Q: What does ML-r²SCAN give for Ga$_{2}$InTe$_{3}$ (P6/mmm)?
A: The E$_{form}$ is -0.36 eV/atom.

Q: What does ML-r²SCAN give for Hf$_{8}$O$_{37}$SZr$_{12}$ (P1)?
A: The total (electronic + ionic) dielectric constant is 23.6.

Q: What does ML-r²SCAN give for Al$_{2}$CaO$_{7}$Sm$_{2}$ (I4/mmm)?
A: The ε$_{inf}$ is 3.96.

Task: estimate the ML-r²SCAN+rVV10 result for R3m InSe(0001) on Fm-3m HoAs(100) (remark: this method failed a lab check).
Answer: interface separation energy 0.37 J m⁻²